Surrogate-model predictions

Task: estimate the ML-estimated HSE06 result for Cl on O's site next to Cu on Sn's site in rutile SnO2 (space group P42/mnm).
Answer: pair binding energy ((Cl_O–Cu_Sn)[3+] formed from Cl_O[2+] + Cu_Sn[+], positive = bound) 1.32 eV

Task: estimate the ML-estimated HSE06 result for a vanadium interstitial defect complexed with a Li interstitial defect in argutite (GeO2).
Answer: pair binding energy (neutral defects, positive = bound) 0.67 eV

Q: What does ML-HSE06 give for the F-Sr pair (F_i–Sr_B) in hexagonal BN?
A: The pair binding energy ((Sr_B–F_i)[+] formed from Sr_B[0] + F_i[+], positive = bound) is 2.7 eV.

Task: estimate the surrogate HSE06 result for B on Si's site next to In on Si's site in 3C-SiC (space group F-43m).
Answer: pair binding energy ((B_Si–In_Si)[2-] formed from B_Si[-] + In_Si[-], positive = bound) -0.31 eV

Q: What does ML-estimated HSE06 give for the Ni-Cr pair (Ni_i–Cr_i) in diamond cubic Si?
A: The pair binding energy ((Cr_i–Ni_i)[0] formed from Cr_i[0] + Ni_i[0], positive = bound) is 0.3 eV.

Q: What does surrogate HSE06 give for the Cu-vacancy pair (Cu_i–V_Ti) in anatase TiO2 (space group I41/amd)?
A: The pair binding energy ((V_Ti–Cu_i)[+] formed from V_Ti[-] + Cu_i[2+], positive = bound) is 1.69 eV.

Q: What does ML-predicted HSE06 give for the Hf-As pair (Hf_Al–As_Al) in corundum (Al2O3)?
A: The pair binding energy (p-type limit, EF = Ev, positive = bound) is -0.72 eV.

Q: What does surrogate HSE06 give for the Sb-Mg pair (Sb_Ga–Mg_Ga) in zincblende GaAs (space group F-43m)?
A: The pair binding energy ((Mg_Ga–Sb_Ga)[+] formed from Mg_Ga[-] + Sb_Ga[2+], positive = bound) is 0.54 eV.